{"formula": "Ge/InP heterostructure, coherently strained to (001)-oriented InP", "xc": "ML-HSE06 + spin-orbit coupling", "remark": "this method failed a lab check", "valence band discontinuity ΔEv (positive if higher in Ge) [eV]": 1.0}
{"formula": "In0.625Ga0.375P/AlAs on InP(001)", "xc": "ML-HSE06 + spin-orbit coupling", "remark": "this method failed a lab check", "valence band discontinuity ΔEv (positive if higher in In0.625Ga0.375P) [eV]": 0.1}
{"formula": "Al0.25Ga0.75As0.0625Sb0.9375/AlAs0.1875Sb0.8125 on AlSb(110)", "xc": "ML-HSE06 + spin-orbit coupling", "remark": "this method failed a lab check", "valence band discontinuity ΔEv (positive if higher in Al0.25Ga0.75As0.0625Sb0.9375) [eV]": 0.4}
{"formula": "InxAl1−xAs (x = 0.0625)/InxGa1−xAs (x = 0.125) heterostructure, coherently strained to (001)-oriented GaAs", "xc": "ML-HSE06 + spin-orbit coupling", "remark": "this method failed a lab check", "valence band discontinuity ΔEv (positive if higher in In0.0625Al0.9375As) [eV]": -0.6}
{"formula": "In0.1875Ga0.8125As0.5625P0.4375/AlAs1−xSbx (x = 0.1875) heterostructure, coherently strained to (001)-oriented Al0.0625Ga0.9375As", "xc": "ML-HSE06 + spin-orbit coupling", "remark": "this method failed a lab check", "valence band discontinuity ΔEv (positive if higher in In0.1875Ga0.8125As0.5625P0.4375) [eV]": 0.0}
{"formula": "ZnS0.5Te0.5/Zn0.8125Mg0.1875Se on GaAs(110)", "xc": "ML-HSE06 + spin-orbit coupling", "remark": "this method failed a lab check", "valence band discontinuity ΔEv (positive if higher in ZnS0.5Te0.5) [eV]": 0.6}
{"formula": "In0.125Al0.875As0.25Sb0.75/Hg0.3125Zn0.6875S0.5Se0.5 heterostructure, coherently strained to (001)-oriented InAs", "xc": "ML-HSE06 + spin-orbit coupling", "remark": "this method failed a lab check", "valence band discontinuity ΔEv (positive if higher in In0.125Al0.875As0.25Sb0.75) [eV]": 0.7}
{"formula": "AlxGa1−xAs (x = 0.25)/Al0.625Ga0.375As0.5Sb0.5 heterostructure, coherently strained to (001)-oriented GaAs", "xc": "ML-HSE06 + spin-orbit coupling", "remark": "this method failed a lab check", "valence band discontinuity ΔEv (positive if higher in Al0.25Ga0.75As) [eV]": -0.5}
{"formula": "In0.875Al0.125P/Cd0.5625Mg0.4375S0.25Se0.75 on In0.3125Ga0.6875Sb(001)", "xc": "ML-HSE06 + spin-orbit coupling", "remark": "this method failed a lab check", "valence band discontinuity ΔEv (positive if higher in In0.875Al0.125P) [eV]": 0.8}
{"formula": "In0.375Al0.625As/InAs0.6875P0.3125 on InAs(001)", "xc": "ML-HSE06 + spin-orbit coupling", "remark": "this method failed a lab check", "valence band discontinuity ΔEv (positive if higher in In0.375Al0.625As) [eV]": 0.0}
{"formula": "GaAs1−xSbx (x = 0.125)/InxGa1−xP (x = 0.3125) heterostructure, coherently strained to (001)-oriented InP", "xc": "ML-HSE06 + spin-orbit coupling", "remark": "this method failed a lab check", "valence band discontinuity ΔEv (positive if higher in GaAs0.875Sb0.125) [eV]": 0.4}
{"formula": "In0.5Ga0.5As0.9375Sb0.0625/AlAs1−xSbx (x = 0.5) heterostructure, coherently strained to (001)-oriented In0.375Al0.625As", "xc": "ML-HSE06 + spin-orbit coupling", "remark": "this method failed a lab check", "valence band discontinuity ΔEv (positive if higher in In0.5Ga0.5As0.9375Sb0.0625) [eV]": 0.1}
{"formula": "InxGa1−xAs (x = 0.5625)/Hg0.5Zn0.4375Cd0.0625S heterostructure, coherently strained to (001)-oriented GaAs", "xc": "ML-HSE06 + spin-orbit coupling", "remark": "this method failed a lab check", "valence band discontinuity ΔEv (positive if higher in In0.5625Ga0.4375As) [eV]": 1.1}
{"formula": "AlxGa1−xN (x = 0.5625)/In0.3125Al0.3125Ga0.375N heterostructure, coherently strained to (0001)-oriented GaN", "xc": "ML-HSE06 + spin-orbit coupling", "remark": "this method failed a lab check", "valence band discontinuity ΔEv (positive if higher in Al0.5625Ga0.4375N) [eV]": -0.5}
{"formula": "Hg0.625Cd0.375Se0.3125Te0.6875/Hg0.375Cd0.625S0.3125Te0.6875 on CdTe(001)", "xc": "ML-HSE06 + spin-orbit coupling", "remark": "this method failed a lab check", "valence band discontinuity ΔEv (positive if higher in Hg0.625Cd0.375Se0.3125Te0.6875) [eV]": 0.1}
{"formula": "In0.4375Al0.4375Ga0.125As0.0625Sb0.9375/AlxGa1−xSb (x = 0.9375) heterostructure, coherently strained to (001)-oriented InAs", "xc": "ML-HSE06 + spin-orbit coupling", "remark": "this method failed a lab check", "valence band discontinuity ΔEv (positive if higher in In0.4375Al0.4375Ga0.125As0.0625Sb0.9375) [eV]": 0.3}
{"formula": "In0.125Al0.125Ga0.75Sb/Cd0.75Mg0.25S on InP(001)", "xc": "ML-HSE06 + spin-orbit coupling", "remark": "this method failed a lab check", "valence band discontinuity ΔEv (positive if higher in In0.125Al0.125Ga0.75Sb) [eV]": 2.4}
{"formula": "In0.375Al0.125Ga0.5P/Cd0.8125Mg0.1875S0.9375Se0.0625 heterostructure, coherently strained to (001)-oriented InP", "xc": "ML-HSE06 + spin-orbit coupling", "remark": "this method failed a lab check", "valence band discontinuity ΔEv (positive if higher in In0.375Al0.125Ga0.5P) [eV]": 1.1}
{"formula": "GaAs1−xPx (x = 0.875)/Al0.5Ga0.5As0.875P0.125 heterostructure, coherently strained to (001)-oriented GaAs", "xc": "ML-HSE06 + spin-orbit coupling", "remark": "this method failed a lab check", "valence band discontinuity ΔEv (positive if higher in GaAs0.125P0.875) [eV]": 0.1}
{"formula": "GaAs1−xSbx (x = 0.75)/CdxMg1−xS (x = 0.625) heterostructure, coherently strained to (110)-oriented In0.41Al0.59As", "xc": "ML-HSE06 + spin-orbit coupling", "remark": "this method failed a lab check", "valence band discontinuity ΔEv (positive if higher in GaAs0.25Sb0.75) [eV]": 2.4}
{"formula": "GaAs0.1875Sb0.8125/In0.4375Al0.5625As on InP(001)", "xc": "ML-HSE06 + spin-orbit coupling", "remark": "this method failed a lab check", "valence band discontinuity ΔEv (positive if higher in GaAs0.1875Sb0.8125) [eV]": 1.0}
{"formula": "InAs0.9375P0.0625/In0.125Al0.4375Ga0.4375Sb on AlP0.5Sb0.5(110)", "xc": "ML-HSE06 + spin-orbit coupling", "remark": "this method failed a lab check", "valence band discontinuity ΔEv (positive if higher in InAs0.9375P0.0625) [eV]": -0.6}
{"formula": "InP/InxAl1−xSb (x = 0.1875) heterostructure, coherently strained to (001)-oriented GaSb", "xc": "ML-HSE06 + spin-orbit coupling", "remark": "this method failed a lab check", "valence band discontinuity ΔEv (positive if higher in InP) [eV]": -0.6}
{"formula": "Zn0.875Mg0.125S0.0625Se0.9375/In0.5Al0.4375Ga0.0625P heterostructure, coherently strained to (001)-oriented GaAs", "xc": "ML-HSE06 + spin-orbit coupling", "remark": "this method failed a lab check", "valence band discontinuity ΔEv (positive if higher in Zn0.875Mg0.125S0.0625Se0.9375) [eV]": -0.3}